Estimates, from a fitted model

# ML-estimated a-axis length [Å]; ML-estimated volume per atom [Å³ per atom]; ML-estimated volume modulus [gigapascals]; ML-estimated thermal conductivity k [W/(m K)]
P-62m Ni1.39Rh0.61P: 6.093, 11.56, 193, 14
Ni14Pr2S (#136): 6.252, 13.30, 149, 20
Sr2.55Cd0.45Bi1.06N0.97O0.05 (#221): 5.536, 27.9, 46.7, 1.2
Pm-3m Gd3SnN: 4.781, 22.7, 85, 9
LuGe2Ru2 (#139): 4.149, 17.05, 143, 18
Co12Hf2O7 (#174): 7.31, 10.85, 192, 2.5
InSm3As (#221): 5.292, 27.8, 63, 14
V0.99Pt0.01 (#229): 3.056, 13.81, 160, 40